{"compound": "triclinic Mn₅I₇", "space_group": "P1̄, triclinic", "method": "ML-DFT (r2SCAN)", "glass limit of κ_lat [W/(m K)]": 0.290}